Predictions of a model fitted to DFT for possibly hypothetical materials (not first-principles results).

CaHfMn2Sb2 (F-43m) / ML-DFT-r2SCAN / bulk modulus 61 GPa
Li2AgSb3O9 (Pnna) / ML-DFT-r2SCAN / bulk modulus 114 GPa
ErNiCo (P63/mmc) / ML-DFT-r2SCAN / bulk modulus 114 GPa
Ba2TiSiP4 (F222) / ML-DFT-r2SCAN / bulk modulus 52 GPa